Output of a DFT surrogate for possibly hypothetical materials

| crystal | symmetry | theory | result |
|---|---|---|---|
| KP4N7 | Pnma | ML-DFT-r2SCAN | ε_inf 3.8 |
| NaPbP3O6N3H3 | C2/m | ML-DFT-HSE06 | ε_inf 3.0 |
| Zr7TiO16 | P-4m2 | ML-DFT-r2SCAN | ε_inf 5.2 |
| SrTa2As2O9 | R-3m | ML-DFT-HSE06 | ε_inf 3.7 |
| La3ScO6 | R-3 | ML-HSE06, on the structure from r2SCAN | high-frequency dielectric constant (HSE06) 3.8 |
| K3Ba16Ta12AgO48 | P-1 | ML-DFT-r2SCAN | optical dielectric constant calculated with r2SCAN 3.9 |
| CuSnF6 | R-3 | ML-r2SCAN+U and HSE06 | ε_inf 2.2 |
| Mg2SnS4 | I-42m | ML-DFT-HSE06 | ε_inf 4.2 |
| Mg3Cd4S7 | P6_3 | ML-DFT-HSE06 | ε_inf 4.5 |
| BeZn2Te3 | Cc | ML-r2SCAN and r2SCAN+rVV10 | ε_inf 7.6 |
| CuTcO4 | C2/c | ML-r2SCAN and HSE06 | ε_inf 5.4 |
| Tl2PtCl4 | P4_2mc | ML-r2SCAN and r2SCAN+rVV10 | ε_inf 4.1 |
| Al9Ga3H12Br4F20 | Im-3 | ML-DFT-r2SCAN | ε_inf 2.6 |
| TiBi4I8O4 | C2/c | ML-DFT-r2SCAN | ε_inf 7.1 |
| Zn4Be3Si3O12S | P-43n | ML-DFT-HSE06 | ε_inf 2.9 |
| Cs2Na2LaBiTe4S5 | P2/m | ML-DFT-HSE06 | ε_inf 6.6 |
| C18H19NO2 | P-1 | ML-PBEsol+U | ε_inf 3.0 |
| InAl2CON | R-3m | ML-DFT-r2SCAN | ε_inf 5.4 |
| SmTiTaO6 | P312 | ML-DFT-r2SCAN | ε_inf 4.7 |
| AgScSi2O6 | C2/c | ML-DFT-r2SCAN | ε_inf 3.4 |
| Ag3CoF6 | P21/c | ML-DFT-HSE06 | ε_inf 3.2 |
| Yb(OH)2Br | Pnma | ML-r2SCAN+rVV10 and HSE06 | ε_inf 3.5 |
| Sc2SiPbO7 | P2_12_12 | ML-DFT-r2SCAN | optical dielectric constant calculated with r2SCAN 4.5 |
| Mg4In4Te3As4Se | P1 | ML-DFT-r2SCAN | optical dielectric constant calculated with r2SCAN 7.5 |